Crystal, Functional, Remark, Ec − EF at the interface [eV]
Rh₂P/Ge(111) metal-semiconductor junction, ML-r²SCAN with HSE06 band edges, this method failed a lab check, 0.6
YRh₅/AlGaN₂(0001) metal-semiconductor junction, ML-r²SCAN with HSE06 band edges, this method failed a lab check, 2.0
PtTe/CdTe(001) metal-semiconductor junction, ML-r²SCAN with HSE06 band edges, this method failed a lab check, 0.7
Pt₃In/Si(111) metal-semiconductor junction, ML-r²SCAN with HSE06 band edges, this method failed a lab check, 0.7
Pt₂Ga₃/Ge(100) metal-semiconductor junction, ML-r²SCAN with HSE06 band edges, this method failed a lab check, 0.7
"RhTe2 on Si(110), with segregated Ga", ML-r²SCAN with HSE06 band edges, this method failed a lab check, 0.6
CrB/Ge(111) metal-semiconductor junction, ML-r²SCAN with HSE06 band edges, this method failed a lab check, 0.6
HfPt₃/BAs(001) metal-semiconductor junction, ML-r²SCAN with HSE06 band edges, this method failed a lab check, 1.3
Fe₃Si/InGaP₂(110) metal-semiconductor junction, ML-r²SCAN with HSE06 band edges, this method failed a lab check, 0.7
Yb/6H-SiC(0001̄) metal-semiconductor junction, ML-r²SCAN with HSE06 band edges, this method failed a lab check, 2.0
VGe2 on InAs(001), ML-r²SCAN with HSE06 band edges, this method failed a lab check, -0.4
Pd2B on GaAs(001), ML-r²SCAN with HSE06 band edges, this method failed a lab check, 0.7